The (1̄12) face of Mg₅I₂O₁₂ (space group P1) (from the bulk band edges) was studied in ML-r²SCAN, where its IP equals 7.51 eV. Hg2Cd5Zn2Te3Se6 (space group I-4m2) was studied in ML-r2SCAN+rVV10, where its formation energy per atom equals -0.56 eV per atom. Li_Sr in SrHgO₂ (space group R3̄m) was studied in an ML model of the study of a defect (r2SCAN, against HSE06's band edges, with one trapped carrier's self-interaction removed) (remark: further charges may be stable), where its formation energy of the defect with the Fermi level at mid-gap, under growth conditions that favour it equals 1.77 eV. MnCu2Al on H-terminated diamond(110) was studied in ML-r²SCAN, where its interfacial energy γ equals 1.08 J m⁻². amorphous Al1O1.09N0.27 on InP was studied in ML-r2SCAN with hybrid band edges (remark: a learned potential made the glass; this method failed a lab check), where its conduction band discontinuity ΔE_c (positive if higher in the insulator) equals 2.55 eV. Al₃Si/amorphous SiO₂ was studied in ML-r²SCAN (remark: a learned potential made the glass), where its W_sep (unrelaxed) equals 0.98 J m⁻². Within ML-r²SCAN, La₂BiB₁₀OsPd₇ (space group P31m) is found to have a formation energy per atom of -0.35 eV per atom. Within ML-r²SCAN, the interchange of one Zr atom and one Sr atom in SrZrO₃ (strontium zirconium oxide) (space group Pnma) (charge: 0) is found to have a formation energy of a close antisite pair of 3.70 eV. Within ML-r2SCAN+U, CoIn(BO₃)₂ (space group R3̄) is found to have a hole eff. mass of 2.76 m0. Mg₅As₂Te₂ (space group P3̄m1) (for T = 300 K) was studied in ML-r2SCAN+rVV10, where its lattice thermal conductivity κ_pure of isotopically pure material equals 1.39 W/m·K. Within ML-r2SCAN+rVV10, the (101) surface of Bi8SiF6 (space group P422) is found to have an IP of 4.66 eV. Within ML-r2SCAN+rVV10 with HSE06 band edges, P-62m TaN(10-11) on Pnnm FeP2(001) (remark: this method failed a lab check) is found to have an n-type Schottky barrier height of 0.68 eV. the In₀.₈₁₂₅Ga₀.₁₈₇₅As₀.₇₅Sb₀.₂₅/In₀.₆₈₇₅Al₀.₃₁₂₅As₀.₈₇₅Sb₀.₁₂₅ heterojunction, coherently strained to (001)-oriented In₀.₉₃₇₅Al₀.₀₆₂₅As was studied in ML-HSE06+SOC (remark: this method failed a lab check), where its conduction band discontinuity ΔE_c (positive if higher in the second layer) equals 0.29 eV. Ba₂TiBi₂CO₁₁ (space group P1̄) was studied in ML-r²SCAN, where its hole eff. mass equals 4.7 m0. Pnma SrH₂(011) with a F4̄3m AlSb(110) overlayer was studied in ML-r2SCAN+rVV10 (remark: this method failed a lab check), where its work of separation per unit area equals 0.99 J m⁻². SrYAgTe₃ (space group P2₁/m) was studied in ML-r2SCAN+rVV10, where its electron effective mass equals 0.42 m0. Within ML-HSE06+SOC, the InAs₁₋ₓPₓ (x = 0.875)/InₓAl₁₋ₓAs (x = 0.0625) heterojunction, coherently strained to (001)-oriented CdS (remark: this method failed a lab check) is found to have a valence band discontinuity ΔE_v (positive if higher in the first layer) of 0.02 eV. Sc₂TaAl₉ (space group P4/mmm) was studied in ML-r²SCAN, where its predicted band gap equals 0.00 eV. Within ML-r2SCAN+rVV10 with HSE06 band edges, P6̄2m CaP(101̄0) with a P3̄m1 CaZn₂P₂(0001) overlayer is found to have a valence band discontinuity ΔE_v (positive if higher in the film) of -0.22 eV. Nd_Ca in CaZn₂Sb₂ (space group P3̄m1) was studied in ML-r2SCAN+rVV10 with HSE06 band edges (remark: further charges may be stable; 4f levels left out), where its ε(+1/0) − E_v equals 0.43 eV. Within ML-r²SCAN, La₂Ag₇Al₁₂ (space group P3̄) is found to have a predicted band gap of 0.00 eV. Within ML-r2SCAN with HSE06 band edges, Nb_Mo in MgMoO₄ (magnesium molybdate) (space group C2/m) (remark: further charges may be stable) is found to have an ε(0/-1) − E_v of 1.72 eV. Within ML-r²SCAN, the (001) face of Ba₂Sr₃Ca (space group C2/c) is found to have a workfunction of 2.50 eV. Within ML-r2SCAN+rVV10, LiTaSeS (space group Pnma) is found to have a bulk modulus B_0 of 89 GPa.